Provenance: each value below was estimated by a machine-learned model emulating the named method, and none was calculated or measured. Some random noise has been added.

For the Rh(001)/SiO2(0001) (quartz structure) interface with H at 5.8 atoms per nm² (remark: this method failed a lab check: a work of adhesion's change between two substrates), estimated r2SCAN+rVV10 gives the work of separation after relaxation as about 0.4 J/m².
The work of separation (relaxed, with the impurity staying on whichever surface gives the lower energy) that estimated r2SCAN+rVV10 assigns to Pd(111) on Hf-ended SrHfO3(101) (orthorhombic perovskite structure) with 9.0 atoms/nm² of B where the two meet (remark: this method failed a lab check: a work of adhesion's change between two substrates) is about 1.5 J/m².
Estimated r2SCAN+rVV10 puts the work of separation (relaxed separated slabs minus the joined interface, per unit area, with the impurity on its preferred side) for the NiAl(110)/K-ended KMgF3(001) (cubic perovskite structure) junction incorporating 4.2 atoms of Cl per square nanometre (remark: this method failed a lab check: a work of adhesion's change between two substrates) at 0.3 J/m2.
Based on estimated r2SCAN+rVV10, the work of separation (relaxed separated slabs minus the joined interface, per unit area, with the impurity on its preferred side) for a layer of Rh(111) on a substrate of β-NaFeO2-type LiGaO2(010) with 1/2 ML of S sandwiched between them (remark: this method failed a lab check: a work of adhesion's change between two substrates) is estimated at 0.6 J/m2.
Going by estimated r2SCAN, the separation energy per unit area (after relaxation, impurity kept on the side that minimizes the energy) for an interface holding F at an areal density of 11.1 nm^-2 between V(110) and fluorite-type PbF2(111) (remark: not checked against measurements) should be 0.3 J/m2.
With estimated r2SCAN+rVV10, the relaxed separation work for Re(0001)/Mo2N(001) (anti-anatase structure) with 2.2e14 atoms/cm² of H between film and substrate (remark: this method has passed no lab check, and failed one on pairs that react) is 4.1 J/m2.
With exchange and correlation described by estimated r2SCAN, the relaxed work of separation for Pd(111) on Zr-ended aluminium diboride-type ZrB2(0001) with 13.2 Cl atoms per square nanometre where the two meet (remark: not checked against measurements) is about 0.3 J/m².
Q: What is the estimated r2SCAN interfacial work of separation (both surfaces relaxed, impurity retained by the one that binds it more strongly) for the interface between Rh(001) and δ-MoN-type MoN(10-11) containing S at 7.0 atoms per nm² (remark: not checked against measurements)? A: 1.47 J/m2.
In the estimated r2SCAN+rVV10 description of a film of Ir(111) on Ni2B(101) (CuAl2 structure) with S at an areal density of 8.4 nm^-2 at the interface (remark: this method has passed no lab check, and failed one on pairs that react), the relaxed film-substrate work of separation is 1.7 J/m2.
For the relaxed separation energy per unit area for Bi(0001) deposited over a sheet density of 1.3e15 Cl atoms per cm² on MnP-type NiSi(011) (remark: not checked against measurements), the estimated r2SCAN value is 0.1 J/m².
